Assume the ML-estimated shear modulus μ of Ti5In2Si is 61 GPa.
Bear in mind that W4V5 has an ML-estimated rigidity modulus of 78 GPa.